Surrogate-model predictions

{"compound": "rutile GeO2", "system": "substitutional Cd on the Ge sublattice next to a Li interstitial", "method": "ML-estimated HSE06", "binding energy (positive if they attract) (Fermi level at the valence band's top) [eV]": 0.17}
{"compound": "2H-WS2", "space_group": "P63/mmc", "system": "As_W-Mg_W complex", "method": "estimated HSE06", "fixed-charge binding energy for As_W(0) + Mg_W(0) → As_W–Mg_W(0) [eV]": 0.49}